Within ML-DFT (r2SCAN), the (100) surface of Tl3Ba2NaGa6O12 (C2/m) is found to have a surface energy per unit area of 0.52 J m⁻². The (110) facet of orthorhombic BaZr2S4 (#63) was studied in ML-DFT (r2SCAN), where its surface energy per unit area equals 0.59 J m⁻². The (001) facet of tetragonal ZrZn2In (#123) was studied in ML-DFT (r2SCAN), where its surface energy per unit area equals 1.52 J m⁻². Within ML-DFT (r2SCAN), the (116) facet of orthorhombic Sr3(PO4)2 (#64) is found to have a surface energy per unit area of 0.74 J m⁻².